Surrogate-model predictions

{"compound": "silver(111) on top of WC-terminated ζ-Fe2N-type ditungsten carbide (110)", "method": "ML-predicted r2SCAN+rVV10", "remark": "this method has passed no lab check, and failed one on pairs that react", "work of separation [J/m²]": 2.3}
{"compound": "cubic lead titanate (100) with an YPt2(100) overlayer", "method": "ML-predicted r2SCAN+rVV10", "remark": "this method failed a lab check: work of separation", "work of separation [J/m²]": 3}
{"compound": "barium nickelate (11-20) with a trimolybdenum silicide (100) overlayer", "method": "ML-predicted r2SCAN+rVV10", "remark": "this method failed a lab check: work of separation", "work of separation [J/m²]": 3.5}
{"compound": "La(001) on Mo2N(100) (anti-anatase structure)", "method": "ML-predicted r2SCAN+rVV10", "remark": "this method has passed no lab check, and failed one on pairs that react", "work of separation [J/m²]": 2.3}
{"compound": "sodium(110) on top of Ti-terminated 211 MAX-type Ti2AlN(0001)", "method": "ML-predicted r2SCAN+rVV10", "remark": "this method has passed no lab check, and failed one on pairs that react", "work of separation [J/m²]": 1.6}
{"compound": "RbHoO2(10-14) with a Si2CN4(100) overlayer", "method": "ML-predicted r2SCAN+rVV10", "work of separation [J/m²]": 1.2}
{"compound": "iridium(111) with a SrPd5(11-21) overlayer", "method": "ML-predicted r2SCAN+rVV10", "work of separation [J/m²]": 3.6}
{"compound": "Ag3Sn(021) with a ruthenium(10-11) overlayer", "method": "ML-predicted r2SCAN+rVV10", "work of separation [J/m²]": 3.1}
{"compound": "vanadium monoboride (111) with a copper(111) overlayer", "method": "ML-predicted r2SCAN+rVV10", "work of separation [J/m²]": 3.6}
{"compound": "SrTl(100) with a PdGa(110) overlayer", "method": "ML-predicted r2SCAN+rVV10", "work of separation [J/m²]": 2.2}
{"compound": "zinc telluride (110) with a silver aluminum telluride (110) overlayer", "method": "ML-predicted r2SCAN+rVV10", "work of separation [J/m²]": 0.8}
{"compound": "cobalt monosilicide (111) with a LaMg2(111) overlayer", "method": "ML-predicted r2SCAN+rVV10", "work of separation [J/m²]": 3.7}
{"compound": "Fm-3m Rh2P(100) on Pm-3m Sc3InN(100)", "method": "ML-predicted r2SCAN+rVV10", "work of separation [J/m²]": 4.2}
{"compound": "iridium(110) with a TiW(111) [bcc (111)] overlayer", "method": "ML-predicted r2SCAN+rVV10", "work of separation [J/m²]": 7.3}
{"compound": "Cu2CdGeTe4(103) with an aluminum(100) overlayer", "method": "ML-predicted r2SCAN+rVV10", "remark": "this method failed a lab check: work of separation", "work of separation [J/m²]": 1}
{"compound": "cubic lanthanum(111) with an YbHg(100) overlayer", "method": "ML-predicted r2SCAN+rVV10", "work of separation [J/m²]": 2.2}
{"compound": "chromium(110) on top of rhenium diboride-type rhenium diboride (10−10)", "method": "ML-predicted r2SCAN+rVV10", "remark": "this method has passed no lab check, and failed one on pairs that react", "work of separation [J/m²]": 5.3}
{"compound": "P63/mmc C(0001) on P4/nmm TaMoN(001)", "method": "ML-predicted r2SCAN+rVV10", "work of separation [J/m²]": 0.6}
{"compound": "platinum(110) with a SRO(010) overlayer", "method": "ML-predicted r2SCAN+rVV10", "work of separation [J/m²]": 2.5}
{"compound": "bismuth telluride (0001) with a Ge2ON2(110) overlayer", "method": "ML-predicted r2SCAN+rVV10", "work of separation [J/m²]": 0.4}
{"compound": "strontium nitride bromide (0001) with a KAgO(110) overlayer", "method": "ML-predicted r2SCAN+rVV10", "work of separation [J/m²]": 0.3}
{"compound": "cesium hexachloroplatinate (110) with a Co2FeAl(110) overlayer", "method": "ML-predicted r2SCAN+rVV10", "remark": "this method failed a lab check: work of separation", "work of separation [J/m²]": 0.7}
{"compound": "Pm-3m NdZn(110) on Pmn21 WTe2(001)", "method": "ML-predicted r2SCAN+rVV10", "work of separation [J/m²]": 1.2}
{"compound": "indium(101) with a Ni3Ge(111) overlayer", "method": "ML-predicted r2SCAN+rVV10", "work of separation [J/m²]": 2.2}